HfSbSi2As2 (P4mm, #99) by ML-r2SCAN meta-GGA => bulk elastic modulus 106 GPa